Machine-learning estimates (not calculations).

We ran ML-r²SCAN on Sr3Co4In7 (C2/m) and found that its lowest plasma frequency is 1.74 eV.